orthorhombic CsPbBr3 (010)/RuP2 (101) / ML-r2SCAN+rVV10 with HSE06 band edges / valence band offset E_v(CsPbBr3) − E_v(RuP2) -0.33 eV
PbSe (100)/BaZnO2 (10-10) / ML-r2SCAN+rVV10 with HSE06 band edges / valence band offset E_v(PbSe) − E_v(BaZnO2) 2.06 eV
LiF (100)/PdS (110) / ML-r2SCAN+rVV10 with HSE06 band edges / valence band offset E_v(LiF) − E_v(PdS) -3.38 eV
cubic CdS (100)/SiGe (110) / ML-r2SCAN+rVV10 with HSE06 band edges / valence band offset E_v(CdS) − E_v(SiGe) -1.56 eV